Machine-learning estimates, not calculations

compound, system, theory, result
ferroelectric orthorhombic HfO2, single Te atom replacing O as a nearest neighbour of one Se atom in place of a host O atom, ML-estimated HSE06, association energy for Se_O(+2) + Te_O(+2) → Se_O–Te_O(+4) 0.85 eV
4H-carborundum, vanadium incorporated on the silicon sublattice paired with beryllium incorporated on the carbon sublattice, estimated HSE, binding energy (positive if they attract) (Be_C(-1) + vanadium_Si(0) → Be_C–vanadium_Si(-1)) 1.69 eV